Neural-network predictions for real and hypothetical materials (not calculations).

We ran ML-r²SCAN on La2AgB3 (Cmcm) and found that its resistivity ρ at 300 K is 58 μΩ·cm. We ran ML-r²SCAN on CoMoP2 (No. 194) and found that its resistivity ρ at 300 K is 27.1 μΩ·cm. When Ni3Co (No. 139) is calculated with ML-PBEsol, the resistivity ρ at 300 K is 2.10 μΩ·cm. We ran ML-PBEsol on Rh3Mg2P (No. 8) and found that its resistivity ρ at 300 K is 26.2 μΩ·cm. When Sn3Ti2Sc5MgSe4 (No. 111) is calculated with ML-r²SCAN, the resistivity ρ at 300 K is 58 μΩ·cm. We ran ML-PBEsol on La3AsS2 (Immm) and found that its resistivity ρ at 300 K is 16.6 μΩ·cm. When V2ScB4 (No. 157) is calculated with ML-r²SCAN, the resistivity ρ at 300 K is 18.3 μΩ·cm. When YIn5 (P6/mmm) is calculated with ML-r²SCAN, the resistivity ρ at 300 K is 29.3 μΩ·cm. We ran ML-r²SCAN on BaPd4In2 (I4/mcm) and found that its resistivity ρ at 300 K is 19.9 μΩ·cm. We ran ML-PBEsol + spin-orbit coupling on Bi2RaBaSb2 (No. 62) and found that its resistivity ρ at 300 K is 112 μΩ·cm. When ScTiN2 (Immm) is calculated with ML-PBEsol, the resistivity ρ at 300 K is 14.4 μΩ·cm. We ran ML-PBEsol on Sn2Rh4Mn (No. 166) and found that its resistivity ρ at 300 K is 15.4 μΩ·cm. When Pt2CrS4 (No. 12) is calculated with ML-PBEsol, the resistivity ρ at 300 K is 82 μΩ·cm. When RhPdMnO6 (No. 163) is calculated with ML-PBEsol, the resistivity ρ at 300 K is 87 μΩ·cm. When Ca3ScB2Pd3N3 (No. 17) is calculated with ML-r²SCAN, the resistivity ρ at 300 K is 22.7 μΩ·cm. When Ti2In (C2/c) is calculated with ML-r²SCAN, the resistivity ρ at 300 K is 90 μΩ·cm. When TiCr2 (Fd-3m) is calculated with ML-r²SCAN, the resistivity ρ at 300 K is 13.3 μΩ·cm. We ran ML-r²SCAN on Co3Zr2Si5 (No. 72) and found that its resistivity ρ at 300 K is 48 μΩ·cm. When BaSrBi2 (P4/m) is calculated with ML-r²SCAN, the resistivity ρ at 300 K is 96 μΩ·cm. We ran ML-r²SCAN on Sm3Ge3Ir2Os (P21/c) and found that its resistivity ρ at 300 K is 90 μΩ·cm. When YLaSn (I4/mmm) is calculated with ML-r²SCAN, the resistivity ρ at 300 K is 95 μΩ·cm. We ran ML-PBEsol + spin-orbit coupling on Ir2W (No. 71) and found that its resistivity ρ at 300 K is 13.8 μΩ·cm. We ran ML-PBEsol on PdMnAs (No. 189) and found that its resistivity ρ at 300 K is 68 μΩ·cm. When Na2Mg7 (P-3m1) is calculated with ML-r²SCAN, the resistivity ρ at 300 K is 9.9 μΩ·cm. We ran ML-r²SCAN on Ni2Co38Ca3Ge32 (No. 65) and found that its resistivity ρ at 300 K is 31.2 μΩ·cm. We ran ML-r²SCAN on Zr6CN (No. 163) and found that its resistivity ρ at 300 K is 196 μΩ·cm. We ran ML-r²SCAN on AlScNd (No. 62) and found that its resistivity ρ at 300 K is 137 μΩ·cm. When GaZnDy (No. 186) is calculated with ML-r²SCAN, the resistivity ρ at 300 K is 19.6 μΩ·cm. We ran ML-PBEsol + spin-orbit coupling on Al12V (No. 204) and found that its resistivity ρ at 300 K is 25.3 μΩ·cm. When Ti4GeN3 (No. 194) is calculated with ML-r²SCAN, the resistivity ρ at 300 K is 31.9 μΩ·cm. We ran ML-r²SCAN on Ti3Er5 (No. 146) and found that its resistivity ρ at 300 K is 204 μΩ·cm. When Co3Zn2Ca3SiGe2 (No. 51) is calculated with ML-r²SCAN, the resistivity ρ at 300 K is 40.2 μΩ·cm.